Calculated results with some random noise added

According to approximate HSE06, the P_Si-P_Si complex in hafnon, HfSiO4 has a 0/-2 thermodynamic level below the CBM of 1.03 eV. At the approximate HSE06 level, substitutional N on the O sublattice next to an Y atom occupying a La site in hexagonal La2O3 [P-3m1] shows an energy of the 0/-1 transition below the conduction band bottom of 2.68 eV. According to approximate HSE06, the O monovacancy immediately neighbouring an empty O lattice site in zincite (ZnO) has a ε(+2/0) measured down from the conduction band edge of 0.79 eV.